Compound & Symmetry & Case & Theory & Result \\
\hline
C₇H₉N & C2/c & neutral nitrogen vacancy (V_N), N-rich & ML-r2SCAN meta-GGA & formation energy 2.37 eV \\
C8 Ce4 Cr4 Hf3 Hg2 & P3̄m1 & - & ML-r2SCAN meta-GGA & mean linear thermal expansion at 300 K 7.9 ppm/K \\